ML estimates for materials that may not exist (not calculations)

Task: estimate the ML-r2SCAN+rVV10 result for Rh(110) on top of WS2(0001) (remark: this method failed a lab check).
Answer: work of interfacial separation 1.54 J/m^2

Task: estimate the ML-r2SCAN+rVV10 result for P63mc BeO(11-20) on P63/mcm Ti5Si3(0001) (remark: this method failed a lab check).
Answer: work of interfacial separation 1.46 J/m^2

Q: What does ML-r2SCAN+rVV10 give for TaIr3(110) on top of ThSiO4(110), fit 2 (remark: this method failed a lab check)?
A: The work of interfacial separation is 1.76 J/m^2.

Task: estimate the ML-r2SCAN+rVV10 result for R-3m GeSb2Te4(0001) on Imma Zn2SnO4(001) [spinel (100)] (remark: this method failed a lab check).
Answer: work of interfacial separation 0.53 J/m^2

Task: estimate the ML-r2SCAN+rVV10 result for Co2MnSi(111) on top of WSe2(0001) (remark: this method failed a lab check).
Answer: work of interfacial separation 1.21 J/m^2

Task: estimate the ML-r2SCAN+rVV10 result for P63/mmc ZrNi3(0001) on Fddd RuAl2(001) (remark: this method failed a lab check).
Answer: work of interfacial separation 4.09 J/m^2

Task: estimate the ML-r2SCAN+rVV10 result for La2Zr2O7(110) on top of Na2Te(110), fit 3 (remark: this method failed a lab check).
Answer: work of interfacial separation 0.51 J/m^2

Task: estimate the ML-r2SCAN+rVV10 result for Cmcm ScGe(010) on P63/mmc Zr3Al3C5(0001) (remark: this method failed a lab check).
Answer: work of interfacial separation 2.06 J/m^2

Q: What does ML-r2SCAN+rVV10 give for Mo5Si3(100) on top of CuAu(110), fit 4 (remark: this method failed a lab check)?
A: The work of interfacial separation is 3.31 J/m^2.

Q: What does ML-r2SCAN+rVV10 give for Rh2O3(001) on top of AgAlTe2(101) (remark: this method failed a lab check)?
A: The work of interfacial separation is 1.72 J/m^2.

Task: estimate the ML-r2SCAN+rVV10 result for WC(10-10) on top of NiO(100) (remark: this method failed a lab check).
Answer: work of interfacial separation 2.16 J/m^2

Task: estimate the ML-r2SCAN+rVV10 result for BaO(100) on top of AgSbF6(100) (remark: this method failed a lab check).
Answer: work of interfacial separation 0.97 J/m^2

Q: What does ML-r2SCAN+rVV10 give for K2SiF6(111) on top of CdSnAs2(110), fit 3 (remark: this method failed a lab check)?
A: The work of interfacial separation is 0.16 J/m^2.

Task: estimate the ML-r2SCAN+rVV10 result for F-43m AlP(110) on R-3 CaSnO3(01-12) (remark: this method failed a lab check).
Answer: work of interfacial separation 1.49 J/m^2

Task: estimate the ML-r2SCAN+rVV10 result for CaNb2O6(100) on top of GaAsO4(01-12) (remark: this method failed a lab check).
Answer: work of interfacial separation 1.09 J/m^2

Task: estimate the ML-r2SCAN+rVV10 result for P63/mmc Dy(0001) on P63/mmc SrIn2P2(0001) (remark: this method failed a lab check).
Answer: work of interfacial separation 2.60 J/m^2

Q: What does ML-r2SCAN+rVV10 give for Ni2Si(001) on top of Mg(0001) (remark: this method failed a lab check)?
A: The work of interfacial separation is 2.60 J/m^2.

Q: What does ML-r2SCAN+rVV10 give for ScAl3(110) on top of Te2SO7(010) (remark: this method failed a lab check)?
A: The work of interfacial separation is 1.19 J/m^2.

Q: What does ML-r2SCAN+rVV10 give for YOF(0001) on top of Cu2ZnSnS4(100) (remark: this method failed a lab check)?
A: The work of interfacial separation is 0.20 J/m^2.

Task: estimate the ML-r2SCAN+rVV10 result for Pm-3n Nb3Ge(111) on P4/nmm SnO(001) (remark: this method failed a lab check).
Answer: work of interfacial separation 1.53 J/m^2

Task: estimate the ML-r2SCAN+rVV10 result for ZrSi2(010) on top of PbS(110) (remark: this method failed a lab check).
Answer: work of interfacial separation 1.73 J/m^2

Q: What does ML-r2SCAN+rVV10 give for HfIr3(100) on top of InP(100) (remark: this method failed a lab check)?
A: The work of interfacial separation is 4.03 J/m^2.

Task: estimate the ML-r2SCAN+rVV10 result for XeF4(11-1) on top of HfSi2(010) (remark: this method failed a lab check).
Answer: work of interfacial separation 5.27 J/m^2

Q: What does ML-r2SCAN+rVV10 give for Fm-3m Al(100) on P42/mnm SnO2(110) (remark: this method failed a lab check)?
A: The work of interfacial separation is 1.99 J/m^2.

Q: What does ML-r2SCAN+rVV10 give for Cs2PtCl6(110) on top of Nd2O2Se(0001), fit 2 (remark: this method failed a lab check)?
A: The work of interfacial separation is 0.26 J/m^2.

Q: What does ML-r2SCAN+rVV10 give for R-3m LiCoO2(10-14) on P4mm BaTiO3(110) (remark: this method failed a lab check)?
A: The work of interfacial separation is 1.01 J/m^2.

Q: What does ML-r2SCAN+rVV10 give for Ti2GaN(0001) on top of Hf5Te4(110) (remark: this method failed a lab check)?
A: The work of interfacial separation is 2.48 J/m^2.

Task: estimate the ML-r2SCAN+rVV10 result for BaAg2(011) on top of FeAl3Si2(110), fit 2 (remark: this method failed a lab check).
Answer: work of interfacial separation 1.57 J/m^2

Q: What does ML-r2SCAN+rVV10 give for Zr(10-11) on top of Hf5Te4(110) (remark: this method failed a lab check)?
A: The work of interfacial separation is 2.16 J/m^2.

Task: estimate the ML-r2SCAN+rVV10 result for Ti5Al2C3(0001) on top of LaNi2(110) (remark: this method failed a lab check).
Answer: work of interfacial separation 3.38 J/m^2

Task: estimate the ML-r2SCAN+rVV10 result for Pnma TiSi(001) on Pnma PbBr2(100), fit 3 (remark: this method failed a lab check).
Answer: work of interfacial separation 0.83 J/m^2

Q: What does ML-r2SCAN+rVV10 give for HfMo2(111) on top of Y2Ti2O7(110), fit 2 (remark: this method failed a lab check)?
A: The work of interfacial separation is 2.04 J/m^2.